# Surrogate-model predictions

Crystal & Method & Remark & VBM of the first layer relative to the second layer [eV] \\
\hline
junction between Ga₀.₆₂₅Al₀.₃₇₅As and In₀.₄₃₇₅Ga₀.₅₆₂₅As₀.₄₃₇₅P₀.₅₆₂₅ grown on GaAs₀.₈₁₂₅Sb₀.₁₈₇₅(110) & ML-HSE06 with spin–orbit coupling & this method failed a lab check & 0.1 \\
In0.3125Al0.6875As0.375P0.625/GaAs on GaAs(110) & ML-HSE06 with spin–orbit coupling & this method failed a lab check & -0.6 \\
junction between GaP₀.₇₅As₀.₂₅ and Al₀.₁₈₇₅Ga₀.₈₁₂₅P₀.₈₇₅Sb₀.₁₂₅ grown on Al₀.₁₂₅Ga₀.₈₇₅P(001) & ML-HSE06 with spin–orbit coupling & this method failed a lab check & -0.2 \\
In0.25Ga0.75P/GaAs0.375P0.625 on In0.625Ga0.375P(001) & ML-HSE06 with spin–orbit coupling & this method failed a lab check & -0.2 \\
junction between Ge₀.₈₇₅Si₀.₁₂₅ and Ge₀.₅₃₁₂₅Si₀.₄₆₈₇₅ grown on Si₀.₂₅Ge₀.₇₅(001) & ML-HSE06 with spin–orbit coupling & this method failed a lab check & 0.3 \\
junction between Ga₀.₅₆₂₅In₀.₄₃₇₅As and Al₀.₁₂₅Ga₀.₈₇₅As₀.₆₂₅Sb₀.₃₇₅ grown on GaAs(001) & ML-HSE06 with spin–orbit coupling & this method failed a lab check & -0.3 \\
junction between zinc telluride and Al₀.₂₅In₀.₇₅As grown on ZnTe(001) & ML-HSE06 with spin–orbit coupling & this method failed a lab check & 0.0 \\
junction between Cd₀.₄₃₇₅Zn₀.₅₆₂₅Se and Al₀.₆₂₅Ga₀.₃₇₅As₀.₆₈₇₅Sb₀.₃₁₂₅ grown on Zn₀.₇₅Cd₀.₂₅Se(001) & ML-HSE06 with spin–orbit coupling & this method failed a lab check & -1.0 \\
In0.125Ga0.875P/Al0.875Ga0.125As0.625P0.375 on Si0.75Ge0.25(001) & ML-HSE06 with spin–orbit coupling & this method failed a lab check & 0.1 \\
junction between AlSb₀.₃₁₂₅As₀.₆₈₇₅ and Al₀.₉₃₇₅Ga₀.₀₆₂₅As₀.₆₈₇₅Sb₀.₃₁₂₅ grown on CdS(001) & ML-HSE06 with spin–orbit coupling & this method failed a lab check & 0.0 \\
junction between Al₀.₅₆₂₅Ga₀.₄₃₇₅As₀.₄₃₇₅Sb₀.₅₆₂₅ and indium phosphide grown on In₀.₇₅Al₀.₂₅As(001) & ML-HSE06 with spin–orbit coupling & this method failed a lab check & 0.6 \\
Al0.25Ga0.75As0.625P0.375/Al0.75Ga0.25As0.9375P0.0625 on Al0.375Ga0.625As(110) & ML-HSE06 with spin–orbit coupling & this method failed a lab check & 0.2 \\